Surrogate-model predictions for known or invented materials

V₃InC [Pm-3m]
functional: ML-r2SCAN
visible light transmittance of a 10 nm film: 19.7 %

MnPd₂ [Cmmm]
functional: ML-r2SCAN
visible light transmittance of a 10 nm film: 16.8 %

Ca2Ga4Pd9Rh8Au [C2]
functional: ML-r2SCAN
visible light transmittance of a 10 nm film: 21.7 %

Ba3Pt11 [I4mm]
functional: ML-r2SCAN
visible light transmittance of a 10 nm film: 22.7 %

Zn6Cr10Ge4Mo15 [P63/mmc]
functional: ML-r2SCAN
visible light transmittance of a 10 nm film: 13.7 %

Fe₈Sb [Fm-3m]
functional: ML-r2SCAN
visible light transmittance of a 10 nm film: 24.6 %

Co₃Ir [P-6m2]
functional: ML-r2SCAN
visible light transmittance of a 10 nm film: 10.9 %

Sr2YbCu2O4Cl2 [I4/mmm]
functional: ML-r2SCAN
visible light transmittance of a 10 nm film: 95 %